Properties predicted by machine learning for possibly hypothetical materials (not first-principles results).

Q: What does ML-r2SCAN shifted to the HSE06 gap give for Bi2CuSbS5 in Cmc2_1?
A: The n(589 nm) is 4.33.

Task: estimate the ML-r2SCAN result for Pr2Se3Ag9As7 in F-43m.
Answer: Im ε_inter at ħω = 3 eV 10.5